Predictions of a model fitted to DFT

We ran ML-r²SCAN and HSE06 on RaSr3Si16O36 in Cmc21 and found that its electronic permittivity is 2.41.

We ran ML-r²SCAN+rVV10 on SSeSn(101) in I2$_{1}$2$_{1}$2$_{1}$, #24 and found that its ionization potential is 6.02 eV.

When niobium-tin deposited on InAlAs$_{2}$ (001) is calculated with ML-r²SCAN, the interface energy is 0.50 J/m².

When Al$_{2}$Fe$_{2}$Ga$_{4}$Hf$_{15}$Ir in P2$_{1}$/m, #11 is calculated with ML-r²SCAN, the bulk modulus is 127 GPa.